Estimated by a model fitted to DFT

Formula; Symmetry; System; Method; Remark; Result
monoclinic HfO2; P21/c; N on O's site next to interstitial Mn; surrogate HSE; shallow levels aren't counted; (4+/6+) charge transition level above the VBM 0.55 eV
α-aluminum(III) oxide; -; iron–selenium defect pair (Fe_Al–Se_O); surrogate HSE; shallow levels aren't counted; (-/0) charge transition level above the VBM 4.37 eV
hafnium zirconate; #7; arsenic–potassium defect pair (As_O–K_Zr), an ordered alloy; ML-HSE; shallow levels aren't counted; (4-/2-) charge transition level above the VBM 3.32 eV
diamond-cubic Ge; Fd-3m; C on Ge's site next to interstitial Mn; estimated HSE; shallow levels aren't counted; (+/2+) charge transition level above the VBM 0.09 eV